# A fitted model's guesses (not simulated directly)

Dy2AsSe (I4_1/amd) was studied in ML-r2SCAN+rVV10, where its reflectance (550 nm) equals 17.3 %.
Zr3InGa8Au8 (R-3m) was studied in ML-r2SCAN, where its reflectance (550 nm) equals 58.7 %.
Within ML-r2SCAN, Sc6Ir5Ag (Immm) is found to have a reflectance (550 nm) of 48.7 %.
Within ML-r2SCAN, Ba4SrSm9In2Ga3 (P1) is found to have a reflectance (550 nm) of 53.4 %.
Y4PSe3 (I4/mmm) was studied in ML-r2SCAN+rVV10, where its reflectance (550 nm) equals 23.3 %.
Zr2Ag4Zn3 (C2/m) was studied in ML-r2SCAN, where its reflectance (550 nm) equals 50.9 %.
Within ML-r2SCAN, HfTaIr8Ru (Immm) is found to have a reflectance (550 nm) of 60.9 %.
Rb2PdPt (P21/m) was studied in ML-r2SCAN, where its reflectance (550 nm) equals 34.4 %.
RhPtIn2 (Pm) was studied in ML-r2SCAN, where its reflectance (550 nm) equals 52.0 %.
Within ML-r2SCAN, Sr2PtAg2 (C2/m) is found to have a reflectance (550 nm) of 45.7 %.
Within ML-r2SCAN, MoPd3Si4 (P-62m) is found to have a reflectance (550 nm) of 47.9 %.
Within ML-r2SCAN, Cu2Bi (Fd-3m) is found to have a reflectance (550 nm) of 64.1 %.
Within ML-r2SCAN, Ho19SiIrPt3W6 (R-3m) is found to have a reflectance (550 nm) of 52.9 %.
BaCoGe (P213) was studied in ML-r2SCAN+rVV10, where its reflectance (550 nm) equals 46.9 %.
Within ML-r2SCAN, Ti2SnRh7As3 (I-4m2) is found to have a reflectance (550 nm) of 56.5 %.
Within ML-r2SCAN, Ag4As3CSe2S2 (Imma) is found to have a reflectance (550 nm) of 39.0 %.
Within ML-r2SCAN, Ba3Se2F (Cmcm) is found to have a reflectance (550 nm) of 10.2 %.
Within ML-r2SCAN, Ca6MgIn5 (Cmmm) is found to have a reflectance (550 nm) of 59.0 %.
Within ML-r2SCAN, SrRh2NbSn (I4mm) is found to have a reflectance (550 nm) of 48.0 %.
Ti2VFeCo6Mo6 (P21) was studied in ML-r2SCAN, where its reflectance (550 nm) equals 60.9 %.
Within ML-r2SCAN, LaCa2Mg4 (Immm) is found to have a reflectance (550 nm) of 65.6 %.
BaSbF6 (Fm-3m) was studied in ML-r2SCAN, where its reflectance (550 nm) equals 6.2 %.
WNi6Pd (Fmmm) was studied in ML-r2SCAN, where its reflectance (550 nm) equals 66.5 %.
Within ML-r2SCAN, Y4Zr2GaPt12 (P6/m) is found to have a reflectance (550 nm) of 53.7 %.
Within ML-r2SCAN, TcFe5Ga4 (Pmmm) is found to have a reflectance (550 nm) of 56.0 %.
Within ML-r2SCAN, Sr4MgIn3 (R-3m) is found to have a reflectance (550 nm) of 62.6 %.
Within ML-r2SCAN, La2Pd6Au (P-3m1) is found to have a reflectance (550 nm) of 50.8 %.
Within ML-r2SCAN, LiPtZn3 (Cmcm) is found to have a reflectance (550 nm) of 70.3 %.
Within ML-r2SCAN, PdGaSn3 (C2/m) is found to have a reflectance (550 nm) of 73.4 %.
Ta4Ti6Cu25Pd5 (I4/m) was studied in ML-r2SCAN, where its reflectance (550 nm) equals 55.7 %.
SrYZr2N4 (R3m) was studied in ML-r2SCAN, where its reflectance (550 nm) equals 12.0 %.
Within ML-r2SCAN, Pd7P (Fm-3m) is found to have a reflectance (550 nm) of 63.8 %.